Machine-learning estimates, not calculations

Task: estimate the estimated r2SCAN+rVV10 result for Pm-3m Ti3InN(100) on top of Pm-3m KZnF3(110) (remark: this method failed a lab check: work of separation).
Answer: work of separation 1.41 J m-2

Q: What does estimated r2SCAN+rVV10 give for Fd-3m LiZn(100) on top of Pca2_1 PtGeSe(010) (remark: this method failed a lab check: work of separation)?
A: The work of separation is 1.62 J m-2.

Q: What does estimated r2SCAN+rVV10 give for I-42m Cu2ZnGeS4(110) on R-3m SnSb2Te4(0001)?
A: The work of separation is 0.34 J m-2.

Q: What does estimated r2SCAN+rVV10 give for I4/mmm Y2BiO2(101) on top of Pnma NiGe(101)?
A: The work of separation is 1.41 J m-2.